Machine-learning estimates for real and hypothetical materials.

According to ML-r²SCAN, molybdenum in hexagonal close-packed cobalt at 750 K has a grain boundary segregation free energy of -0.25 eV. At the ML-r²SCAN level, C in Pt at 400 K shows a grain boundary segregation free energy of -0.40 eV. According to ML-r²SCAN, Ge in W at 600 K has a grain boundary segregation free energy of -1.51 eV. At the ML-r²SCAN level, Pd solute in Al at 600 K shows a grain boundary segregation free energy of -0.38 eV. According to ML-r²SCAN, La solute in Mo at 600 K has a grain boundary segregation free energy of -2.16 eV. According to ML-r²SCAN, Bi solute in Ag at 800 K has a grain boundary segregation free energy of -0.31 eV. At the ML-r²SCAN level, Se solute in Al at 450 K shows a grain boundary segregation free energy of -0.93 eV. According to ML-r²SCAN, P solute in Cu at 900 K has a grain boundary segregation free energy of -0.83 eV.